| formula | symmetry | theory | intensity reflection coefficient at 633 nm [%] |
|---|---|---|---|
| Ca5CoAu4 | P4/mmm | ML-r²SCAN | 62 |
| ZrRhIrAl | I-4m2 | ML-r²SCAN | 51 |
| RhCu5Zn6 | Cmmm | ML-r²SCAN | 76 |
| Ca3HfO | Pm-3m | ML-r²SCAN | 44 |
| Sn5Ge3F | I4/mcm | ML-r²SCAN | 63 |
| SiNiIrZn | I-4m2 | ML-r²SCAN | 55 |
| N4Al2CuAu | R-3m | ML-r²SCAN | 22 |
| LaGaRhAl5 | Imm2 | ML-r²SCAN | 58 |
| Ga8Ag7Ru8S | Fddd | ML-r²SCAN | 54 |
| Tm2ReN2 | Pnma | ML-r²SCAN | 41 |
| YMn4Ge9Ir4 | C2/c | ML-r²SCAN | 48 |
| Rh2HfGe | Fm-3m | ML-r²SCAN | 40 |
| La2Pd6GaB | R-3m | ML-r²SCAN | 50 |
| Sr3Pt4Sn4 | P-62m | ML-r²SCAN | 57 |
| Ca2Pd3PtZn4 | P-4m2 | ML-r²SCAN | 70 |
| Ni6Sn2BiSb | P-62c | ML-r²SCAN+rVV10 | 56 |
| ZrSc2 | Cmcm | ML-r²SCAN | 56 |
| BaNiPt2 | Cmcm | ML-r²SCAN+rVV10 | 51 |
| Mn3Co9C4 | P-31m | ML-r²SCAN | 54 |
| Sc14Al11FeB14Rh35 | P4/mmm | ML-r²SCAN | 51 |
| La2AgIrGe2 | Pmc21 | ML-r²SCAN | 45 |
| Pd3AuAl3 | Cmcm | ML-r²SCAN | 72 |
| CaAgPd4 | F-43m | ML-r²SCAN | 62 |
| CaGaPt | Pnma | ML-r²SCAN | 54 |